Estimates, from a fitted model

For each compound: ML-estimated highest zone-centre phonon frequency [cm⁻¹]; ML-estimated point of fusion [kelvin]; ML-estimated polycrystalline bulk modulus [GPa]; ML-estimated formation enthalpy [eV/atom]
Cd3Si3Rh 390, 1000, 97, -0.20
RbCsPdC2 1800, 1100, 29.3, -0.07
CrHoC2 820, 2400, 183, -0.45
CeAg1.11As2 190, 1500, 80, -0.8
NaNbI6 210, 640, 11.3, -0.70
IrC3Se3O12F3 1500, 630, 24.8, -1.1
K2NaIn0.97Ce0.03F6 530, 1400, 40.2, -3.0
V2Re2H2O13 2100, 720, 32.7, -1.7
K3AgS2O8 1200, 950, 36.3, -1.8
Ba3MnCdO6 580, 1800, 107, -2.5
SbO 560, 1100, 37.7, -1.2
KHf2Zr10MnC14 680, 2900, 195, -0.9
Rb2Te2Pt 180, 1000, 27.0, -0.9
Fe2MgWO6 790, 1600, 156, -2.1
Au0.68Cs0.32I 170, 610, 9.7, -0.56
Zn0.82Ni0.18O 570, 1900, 161, -1.7
FeHo3O6 670, 2200, 158, -3.4
Ba3In2N4 540, 1400, 70, -0.57
IF3 600, 350, 13.5, -1.3
Er10SnSb8 170, 2300, 66, -1.1
Ca2CuWSe6 300, 1100, 41.1, -1.0
CCdFNaO3 1500, 1200, 66, -1.9
CaMnGa2PdO8 730, 1500, 108, -2.0
Pd2W0.85Se0.15O5 910, 1300, 109, -1.3